Values estimated by a neural network for known or invented materials

ML-DFT-r2SCAN gives Ca2MgN2 [Cm] a predicted band gap volume deformation potential of -4.49 eV.